Neural-network predictions for known or invented materials:

1. SnGa2NbBr10 [P-1]: ML-r2SCAN+rVV10 enthalpy of formation -0.92 eV/atom
2. Au4Pd10Co5Zn5 [P4/m]: ML-r²SCAN enthalpy of formation -0.20 eV/atom
3. Ga2Ag9Pt7 [P3m1]: ML-r²SCAN enthalpy of formation -0.18 eV/atom
4. V2Pt2ZrMg [I-42d]: ML-r²SCAN enthalpy of formation -0.65 eV/atom